Machine-learning estimates, not calculations

formula & space group & case & theory & remark & result \\
\hline
polar orthorhombic HfO2 & - & Ag occupying one Hf site immediately neighbouring the Y-on-Hf substitution & ML-estimated HSE06 & shallow levels aren't counted & position of the -2/-3 level above the VBM 1.9 eV \\
3C-SiC & F-43m & complex of substitutional chlorine on the carbon sublattice and sulfur at a carbon site & estimated HSE06 & - & binding energy in the neutral charge state 0 eV \\